Approximate values from a learned model:

When Ta2Ni on ZnTe(110) is calculated with ML-r²SCAN, the interfacial energy σ is 1.2 J/m2.

We ran ML-r²SCAN on a Zr$_{3}$Au contact on α-Ga$_{2}$O$_{3}$(0001) and found that its interfacial energy σ is -4.5 J/m2.

When a LaRh$_{3}$ contact on AlGaAs$_{2}$(110) is calculated with ML-r²SCAN, the interfacial energy σ is -0.3 J/m2.

When ZrAg on AlN(000-1) is calculated with ML-r²SCAN, the interfacial energy σ is 1.9 J/m2.

When a ScPt$_{3}$ contact on Si(110) is calculated with ML-r²SCAN, the interfacial energy σ is -0.3 J/m2.

We ran ML-r²SCAN on YZn12 on ZnS(001) and found that its interfacial energy σ is 0.5 J/m2.

When a ScGa contact on SiGe(100) is calculated with ML-r²SCAN, the interfacial energy σ is -0.1 J/m2.

We ran ML-r²SCAN on a NbSn$_{2}$ contact on β-Ga$_{2}$O$_{3}$(001) and found that its interfacial energy σ is 0.8 J/m2.